Estimated by a model fitted to DFT

tantalum nitride (10-10) (P-6m2) on germanium (110) by ML-estimated r²SCAN+rVV10 (remark: this method failed a lab check: work of separation) => ideal work of separation 1.15 J/m²
Cu3Au(111) on TiO2(100) (rutile structure) by ML-estimated r²SCAN+rVV10 (remark: this method failed a lab check: a work of adhesion's change between two substrates) => ideal work of separation 0.76 J/m²
Pm-3m SrHg(100) on I4/mmm Cs2HgO2(001) by ML-estimated r²SCAN+rVV10 (remark: this method failed a lab check: work of separation) => ideal work of separation 0.32 J/m²
ScNiBi (110) on zinc chloride (010) by ML-estimated r²SCAN+rVV10 => ideal work of separation 1.2 J/m²
lanthanum oxychloride (001) on Gd3BiO3 (100) by ML-estimated r²SCAN+rVV10 => ideal work of separation 0.5 J/m²
Fm-3m Pb(100) on Cmmm Ta5B6(010) by ML-estimated r²SCAN+rVV10 => ideal work of separation 2.02 J/m²
gold (111)/YB-terminated yttrium diboride (11−21) (aluminium diboride type) interface by ML-estimated r²SCAN+rVV10 (remark: this method has passed no lab check, and failed one on pairs that react) => ideal work of separation 2.48 J/m²
Y6WO12 (10-11) on KPrS2 (0001) by ML-estimated r²SCAN+rVV10 => ideal work of separation 0.67 J/m²
TbHg (100) on tantalum (110) by ML-estimated r²SCAN+rVV10 => ideal work of separation 3.12 J/m²
diplatinum silicide (112) on nickel monoaluminide (110) by ML-estimated r²SCAN+rVV10 => ideal work of separation 3.49 J/m²
I41md NbAs(001) on C2/c LiTa3O8(110) by ML-estimated r²SCAN+rVV10 (remark: this method failed a lab check: work of separation) => ideal work of separation 1.66 J/m²
CaTi2O4 (001) on zinc carbonate (10-14) by ML-estimated r²SCAN+rVV10 (remark: this method failed a lab check: work of separation) => ideal work of separation 1.7 J/m²
I-42d ZnSnSb2(110) on F-43m GaN(110) by ML-estimated r²SCAN+rVV10 => ideal work of separation 1.14 J/m²
hafnium diboride (10-11) on TiRu (111) by ML-estimated r²SCAN+rVV10 => ideal work of separation 4.15 J/m²
niobium diselenide (0001) on Ba2PCl (0001) by ML-estimated r²SCAN+rVV10 (remark: this method failed a lab check: work of separation) => ideal work of separation 0.3 J/m²
iron platinum (101) on gadolinium scandate (110) by ML-estimated r²SCAN+rVV10 (remark: this method failed a lab check: work of separation) => ideal work of separation 1.3 J/m²
I4/mmm Gd2BiO2(101) on P6322 Ni3N(11-21) by ML-estimated r²SCAN+rVV10 => ideal work of separation 1.68 J/m²
vanadium monoboride (111) on barium ditelluride (112) by ML-estimated r²SCAN+rVV10 (remark: this method failed a lab check: work of separation) => ideal work of separation 1.51 J/m²
Nb5N6 (0001) on NdMg2 (111) by ML-estimated r²SCAN+rVV10 => ideal work of separation 2.8 J/m²
Fd-3m ZnCr2O4(110) on Imma NiFe2O4(100) [spinel (110)] by ML-estimated r²SCAN+rVV10 => ideal work of separation 3.85 J/m²
Pm-3m YPt3(100) on F-43m ZnS(110) by ML-estimated r²SCAN+rVV10 (remark: this method failed a lab check: work of separation) => ideal work of separation 1.67 J/m²
Fm-3m Li2S(110) on P4mm BaTiO3(210) by ML-estimated r²SCAN+rVV10 => ideal work of separation 0.94 J/m²
Pd2Ge (11-21) on niobium (110) by ML-estimated r²SCAN+rVV10 => ideal work of separation 3.56 J/m²
aluminum phosphide (100) on silicon (100) by ML-estimated r²SCAN+rVV10 => ideal work of separation 2.21 J/m²
vanadium nitride (100) on vanadium phosphide (10-10) by ML-estimated r²SCAN+rVV10 => ideal work of separation 1.1 J/m²
ScPt3 (100) on trigonal lanthanum oxide (0001) by ML-estimated r²SCAN+rVV10 (remark: this method failed a lab check: work of separation) => ideal work of separation 1.48 J/m²
ThGe (100) on SrAgP (10-10) by ML-estimated r²SCAN+rVV10 (remark: this method failed a lab check: work of separation) => ideal work of separation 1.24 J/m²
hafnium dodecaboride (111) on lutetium monosulfide (100) by ML-estimated r²SCAN+rVV10 => ideal work of separation 3.58 J/m²
copper indium diselenide (101) on silver gallium selenide (101) by ML-estimated r²SCAN+rVV10 => ideal work of separation 0.74 J/m²
I4/mmm Y2BiO2(103) on Pm-3m AuZn(110) by ML-estimated r²SCAN+rVV10 => ideal work of separation 1.33 J/m²
Cmc21 WP2(010) on P4/mmm CuAu(110) by ML-estimated r²SCAN+rVV10 => ideal work of separation 1.97 J/m²
Mo2GaC (0001) on tantalum disilicide (0001) by ML-estimated r²SCAN+rVV10 => ideal work of separation 5.2 J/m²